A fitted model's guesses for possibly hypothetical materials:

| compound | space group | method | Abbe no. |
|---|---|---|---|
| Ca3BaTe4 | P63/mmc | ML-r2SCAN+rVV10 shifted to the HSE06 gap | 9.7 |
| Cr3LuF16 | Cm | ML-r2SCAN+U shifted to the HSE06 gap | 17.0 |
| tetragonal Aurivillius-phase Ti4Bi4SrO15 | - | ML-r2SCAN shifted to the HSE06 gap+SOC | 16.1 |
| KHS3 | P21 | ML-r2SCAN shifted to the HSE06 gap | 11.5 |
| TiCaO3 | I4/mcm | ML-r2SCAN shifted to the HSE06 gap | 18.6 |
| Cs2TlLaBr6 | P21/c | ML-r2SCAN+rVV10 shifted to the HSE06 gap | 26.8 |
| C7H8ClNO3S | Cc | ML-r2SCAN+rVV10 shifted to the HSE06 gap | 32.9 |
| BaH4As2O4 | Ccce | ML-r2SCAN+rVV10 shifted to the HSE06 gap | 40.2 |
| WInGdO6 | P-31c | ML-r2SCAN shifted to the HSE06 gap | 24.3 |
| Au2MgBr8 | Pbcm | ML-r2SCAN shifted to the HSE06 gap | 5.00 |
| C12H12Cl2N2Zn | P21/m | ML-r2SCAN+rVV10 shifted to the HSE06 gap | 24.7 |
| KBa4As3O12 | Im-3m | ML-r2SCAN shifted to the HSE06 gap | 50.6 |